Estimated by a model fitted to DFT

compound  method  remark  ideal work of separation [J/m2]
cubic TmAu (111)/hexagonal WC (11-20) junction  ML-r2SCAN+rVV10  -  3.42
cubic Ca (111)/hexagonal Ti₂AlN (10-10) junction  ML-r2SCAN+rVV10  -  1.31
cubic LaRu₂ (111)/orthorhombic TaNi₃ (010) junction  ML-r2SCAN+rVV10  -  3.87
P4/mmm TiAl(110) on I4/mmm Ba2SnO4(001)  ML-r2SCAN+rVV10  this method failed a lab check: work of separation  1.56
ScB₂ (10−11) (aluminium diboride type) covered by Ag (111)  ML-r2SCAN+rVV10  this method has passed no lab check, and failed one on pairs that react  2.04
Fm-3m ZrC(100) on Ccce AuSn4(110)  ML-r2SCAN+rVV10  -  1.8
cubic TbHg (100)/hexagonal YSi₂ (10-11) junction  ML-r2SCAN+rVV10  -  2.32
cubic ScF₃ (110)/tetragonal CuGaSe₂ (110) junction  ML-r2SCAN+rVV10  -  0.84
cubic LuS (100)/cubic RuAl (110) junction  ML-r2SCAN+rVV10  -  2.49
P4/mbm Nb3Si2(100) on Pm-3m TmTl(100)  ML-r2SCAN+rVV10  -  3.06
tetragonal Pt₂Si (100)/tetragonal Cu₂CdGeSe₄ (001) junction  ML-r2SCAN+rVV10  this method failed a lab check: work of separation  1.05
hexagonal ScB₂ (11-20)/tetragonal Ni₂B (211) junction  ML-r2SCAN+rVV10  -  4.32